| Crystal | Space group | Case | Method | Valence band maximum below the vacuum level [eV] |
|---|---|---|---|---|
| AlGa3N4 | P63mc | (10-10) surface | ML-r2SCAN meta-GGA | 5.77 |
| Ga4Al5BiSb6As2 (101) surface | Immm | - | ML-r²SCAN+rVV10 | 4.82 |
| Li2ZnF4 (101) surface | Cmmm | - | ML-r2SCAN meta-GGA | 7.83 |
| KClO3 | R-3c | (10-14) surface | ML-r²SCAN+rVV10 | 6.80 |
| La2Ti4O11 (10-10) surface | P31c | - | ML-r2SCAN meta-GGA | 6.82 |
| SnS2 (001) surface | P2/m | - | ML-r²SCAN+rVV10 | 6.87 |
| CuSO4 | Pnma | (021) surface | ML-r²SCAN+U+rVV10 | 8.15 |
| ScTaO4 (010) surface | P2/c | - | ML-r2SCAN meta-GGA | 7.37 |
| Rb3CuTe2 (11-20) surface | R-3c | - | ML-r²SCAN+rVV10 | 3.03 |
| RbMoCl6 (010) surface | Cm | - | ML-r²SCAN+U | 6.94 |
| Cs3LiGa4Se6 (021) surface | C2/m | - | ML-r²SCAN+rVV10 | 3.85 |
| ZnSnAs2 (110) surface | I-42d | - | ML-r2SCAN meta-GGA | 5.10 |
| RbZn3InS5 (10-2) surface | P21 | - | ML-r2SCAN meta-GGA | 5.38 |
| Mg32PtV7O40 (001) surface | P2/m | - | ML-r²SCAN+U | 2.81 |
| Ba2SrAs2 | Ibam | (011) surface | ML-r²SCAN+rVV10 | 2.87 |
| BiTa2O5N (10-2) surface | P21 | - | ML-r2SCAN meta-GGA | 6.15 |
| NbMo2O8 (110) surface | Cm | - | ML-r²SCAN+rVV10 | 6.56 |
| KGdO2 | R-3m | (10-14) surface | ML-r2SCAN meta-GGA | 3.85 |
| MgPuV2O8 | I-4m2 | (100) surface | ML-r2SCAN meta-GGA | 7.24 |
| Li2HfO3 (110) surface | C2/c | - | ML-r2SCAN meta-GGA | 5.87 |
| K2HgO2 (100) surface | I4/mmm | - | ML-r²SCAN+D4 | 3.81 |
| BiCdNpO6 (0001) surface | P-31c | - | ML-r2SCAN meta-GGA | 6.46 |
| Fr9V3ZnBi2S16 (001) surface | P-1 | - | ML-r²SCAN+rVV10 | 4.40 |
| MgB12H4C14 (110) surface | P1 | - | ML-r²SCAN+rVV10 | 4.73 |